{"formula": "indium(101) bonded to magnesium titanate (0001)", "xc": "ML-r²SCAN+rVV10", "remark": "this method failed a lab check", "work of separation [J/m²]": 0.66}
{"formula": "CuPd(110) bonded to cobalt monosilicide (110)", "xc": "ML-r²SCAN+rVV10", "remark": "this method failed a lab check", "work of separation [J/m²]": 3.44}
{"formula": "osmium(0001) bonded to calcium zirconate (001)", "xc": "ML-r²SCAN+rVV10", "remark": "this method failed a lab check", "work of separation [J/m²]": 1.65}
{"formula": "AgMg(110) on SrO-ended SrTiO3(001) (cubic perovskite structure)", "xc": "ML-r²SCAN+rVV10", "remark": "this method failed a lab check", "work of separation [J/m²]": 0.83}
{"formula": "nickel(111) bonded to yttrium tantalate (−111)", "xc": "ML-r²SCAN+rVV10", "remark": "this method failed a lab check", "work of separation [J/m²]": 1.22}
{"formula": "silver(001) bonded to corundum-structured gallium oxide (01−12)", "xc": "ML-r²SCAN+rVV10", "remark": "this method failed a lab check", "work of separation [J/m²]": 1.08}
{"formula": "lithium(110) bonded to molybdenum trioxide (100)", "xc": "ML-r²SCAN+rVV10", "remark": "this method failed a lab check", "work of separation [J/m²]": 3.28}
{"formula": "lanthanum(111) bonded to copper aluminum oxide (01−12)", "xc": "ML-r²SCAN+rVV10", "remark": "this method failed a lab check", "work of separation [J/m²]": 1.86}
{"formula": "Mo(110) on W2B(101) (CuAl2 structure)", "xc": "ML-r²SCAN+rVV10", "remark": "this method failed a lab check", "work of separation [J/m²]": 5.43}
{"formula": "AgMg(110) bonded to scandium disilicate (110)", "xc": "ML-r²SCAN+rVV10", "remark": "this method failed a lab check", "work of separation [J/m²]": 0.76}
{"formula": "Pd(001) on Sr2TiO4(001) (K2NiF4 structure)", "xc": "ML-r²SCAN+rVV10", "remark": "this method failed a lab check", "work of separation [J/m²]": 1.25}
{"formula": "Re(0001) on ZnF2(110) (rutile structure)", "xc": "ML-r²SCAN+rVV10", "remark": "this method failed a lab check", "work of separation [J/m²]": 0.84}